Calculated results with some random noise added

According to approximate HSE06, substitutional arsenic on the silicon sublattice next to a Si_C substitution in 4H-SiC (remark: As_Si–Si_C can rearrange into a lower defect) has an energy released by the reaction As_Si(+1) + Si_C(0) + 2 e⁻ → As_Si–Si_C(-1) of 0.74 eV.